Machine-learning estimates (not calculations)

compound  theory  remark  ρ [g cm⁻³]
amorphous K38Si35Zr27 oxynitride with 33% N  ML-r²SCAN+rVV10  a learned potential made the glass  3.50
a-Co0.78Fe0.1Zr0.05B0.07  ML-DFT-r2SCAN  a learned potential made the glass  8.44
SiO2–B2O3–Y2O3 glass (85.7 mol% SiO2, 9.7 mol% B2O3, 4.6 mol% Y2O3)  ML-r²SCAN+rVV10  a learned potential made the glass  2.40
melt-quenched amorphous La0.52Ta0.22Zr0.14Ge0.12O1.85  ML-r²SCAN+rVV10  a learned potential made the glass  6.45
amorphous Ta70Ga22B8  ML-DFT-r2SCAN  a learned potential made the glass  14.24
melt-quenched amorphous Sn0.15As0.17Te0.43Se0.25  ML-r²SCAN+rVV10  a learned potential made the glass  5.38
melt-quenched amorphous Al0.72Si0.17Zn0.11O1.53  ML-r²SCAN+rVV10  a learned potential made the glass  3.21
melt-quenched amorphous Si0.42Sb0.47Te0.11  ML-r²SCAN+rVV10  a learned potential made the glass  4.91
melt-quenched amorphous In0.75Ga0.15Zn0.06Sn0.04O1.49  ML-r²SCAN+rVV10  a learned potential made the glass  6.62
melt-quenched amorphous Ba0.67Sr0.33O  ML-r²SCAN+rVV10  a learned potential made the glass  5.18
amorphous Sn45Si23Zn18W14 oxide  ML-r²SCAN+rVV10  a learned potential made the glass  5.46
amorphous Si65Ti22Ta13 oxide  ML-r²SCAN+rVV10  a learned potential made the glass  3.17
melt-quenched amorphous Pb0.5Ga0.37Y0.13O1.25  ML-r²SCAN+rVV10  a learned potential made the glass  6.97
melt-quenched amorphous Si0.74Zr0.15B0.11O1.945  ML-r²SCAN+rVV10  a learned potential made the glass  2.57
melt-quenched amorphous In0.15Te0.74Se0.11  ML-r²SCAN+rVV10  a learned potential made the glass  5.71
amorphous Hf43Zr25Se32  ML-r²SCAN+rVV10  a learned potential made the glass  9.81
melt-quenched amorphous In0.16S0.84  ML-r²SCAN+rVV10  a learned potential made the glass  2.90
a-Co0.77Hf0.09B0.14  ML-DFT-r2SCAN  a learned potential made the glass  9.56
melt-quenched amorphous SiAlOxNy (Si:Al = 77:23, O:N = 87:13)  ML-r²SCAN+rVV10  a learned potential made the glass  2.48
a-Fe0.59Hf0.13B0.28  ML-DFT-r2SCAN  a learned potential made the glass  8.83
a-Nb0.89Zr0.11  ML-r²SCAN+rVV10  a learned potential made the glass  8.04
amorphous B85La15 oxynitride with 25% N  ML-r²SCAN+rVV10  a learned potential made the glass  3.07
melt-quenched amorphous Se–S (70 at.% Se and 30 at.% S)  ML-r²SCAN+rVV10  a learned potential made the glass  3.56
amorphous Ga48W9Sr43  ML-r²SCAN+rVV10  a learned potential made the glass  4.62